{"formula": "Ca(111) deposited on GeO2(110) (rutile type)", "xc": "ML-r2SCAN+rVV10 with HSE06 band edges", "electron barrier [eV]": 0.24}
{"formula": "Ag(111) deposited on SiC(11−20) (4H type)", "xc": "ML-r2SCAN+rVV10 with HSE06 band edges", "electron barrier [eV]": 1.53}
{"formula": "Rh(111) deposited on wurtzite-type ZnO(10−10)", "xc": "ML-r2SCAN+rVV10 with HSE06 band edges", "electron barrier [eV]": 0.47}
{"formula": "Sb(0001) deposited on zircon-type YVO4(110)", "xc": "ML-r2SCAN+rVV10 with HSE06 band edges", "electron barrier [eV]": 0.42}